Predictions of a model fitted to DFT for materials that may not exist (not simulated directly):

Task: estimate the ML-r2SCAN+rVV10 with HSE06 band edges result for monoclinic SrGa4O7 (110) contacted by face-centered cubic Au (111) (remark: this method failed a lab check).
Answer: n-type barrier height 1.86 eV

Q: What does ML-DFT (r2SCAN) give for a neutral missing S atom in Hf3ScSi2S2 (P3m1, #156) (S-rich regime)?
A: The formation energy E_f is 4.40 eV.

Q: What does ML-DFT (r2SCAN) give for SnCu3H (Pm-3m, #221)?
A: The heat of formation is 0.16 eV/atom.

Q: What does ML-hybrid DFT (HSE06) give for antisite Se on the Ga sublattice in GaAgSe2 (I-42d, #122) (remark: further charges may be stable)?
A: The (+/0) level relative to the valence band maximum is 0.48 eV.

Q: What does ML-r2SCAN+rVV10 with HSE06 band edges give for a film of tetragonal Pb2ZrTiO6 (110) [perovskite (100)] on rhombohedral CuRhO2 (11-20)?
A: The hole barrier from Pb2ZrTiO6 into CuRhO2 is -0.90 eV.

Task: estimate the ML-DFT (r2SCAN) result for the (1 0 -1) surface of ScCa2PN4 (P21/m, #11).
Answer: γ_surf 1.06 J/m2

Task: estimate the ML-DD-RSH-CAM result for a N substitutional on O in MoO3 (Pnma, #62) (remark: further charges may be stable).
Answer: (0/-) level relative to the valence band maximum 2.89 eV

Task: estimate the ML-RPBE result for the (1 1 4) surface of CuZrGe (I4/mmm, #139).
Answer: RPBE ΔE_ads(*N) -0.35 eV

Q: What does ML-DFT (r2SCAN) give for a dilute Fe impurity in bcc Tc?
A: The enthalpy of solution from the pure element is 0.09 eV.

Task: estimate the ML-hybrid DFT (HSE06) result for Nb2TlSi2Sb2 (I4/mmm).
Answer: predicted Eg 0.00 eV

Q: What does ML-r2SCAN+U give for MnLiAs2O7 (P1, #1)?
A: The mh is 5.4 mₑ.

Q: What does ML-r2SCAN+rVV10 with HSE06 band edges give for orthorhombic Bi2GeO5 (100) contacted by orthorhombic V3B4 (001) (remark: this method failed a lab check)?
A: The n-type barrier height is 0.97 eV.